Estimates, from a fitted model

# ML-estimated bulk modulus [gigapascals]
PrCI is 36.6
EuNiBi3 is 49.5
Gd0.02La1.98C2.931 is 91
NaAg3(RhO3)2 is 110
Pd3S8 is 36.4
Ba3MoNb0.95Ta0.05O8.5 is 69
AlSb2 is 50.1
HN3 is 9.3